Machine-learning estimates, not calculations

surrogate r²SCAN+rVV10 predicts that Pt2Si3(0001) [P63/mmc] with a Ni3Sn4(001) [C2/m] overlayer has a work of separation of 2.1 J/m².

surrogate r²SCAN+rVV10 predicts that RbF(100) [Fm-3m] with a SrGa4(112) [I4/mmm] overlayer (remark: this method failed a lab check: work of separation) has a work of separation of 0.4 J/m².

surrogate r²SCAN+rVV10 gives Ni(111) on W2C(111) (ζ-Fe2N structure) (remark: this method has passed no lab check, and failed one on pairs that react) a work of separation of 3.8 J/m².

surrogate r²SCAN+rVV10 gives Fm-3m ZrC(100) on Pnma ZrPtGe(001) a work of separation of 2.9 J/m².

surrogate r²SCAN+rVV10 predicts that ZrC(100) [Fm-3m] with an Ag(100) [Fm-3m] overlayer has a work of separation of 1.7 J/m².

surrogate r²SCAN+rVV10 predicts that Immm RbO(011) on Pna21 CdP2(100) has a work of separation of 0.4 J/m².

surrogate r²SCAN+rVV10 gives Be2C(111) [Fm-3m] with a Sr2Ge(100) [Pnma] overlayer a work of separation of 0.6 J/m².

surrogate r²SCAN+rVV10 gives P6/mmm BaAg5(11-21) on Fm-3m K2Se(110) (remark: this method failed a lab check: work of separation) a work of separation of 0.7 J/m².